Calculated results with some random noise added

## sapphire (Al₂O₃), nearest-neighbor V_O–N_O pair
approximate HSE06 results
transition level above valence band (+1/0): 3.24 eV

## monoclinic HfO₂, nearest-neighbor Zr_Hf–S_O pair
approximate HSE06 results
transition level above valence band (+4/+2): 1.82 eV

## monoclinic ordered Hf₀.₅Zr₀.₅O₂ (space group Pc), nearest-neighbor N_O–F_O pair, an ordered alloy
approximate HSE06 results
binding energy (positive if they attract) (F_O(0) + N_O(-1) → F_O–N_O(-1)): -0.09 eV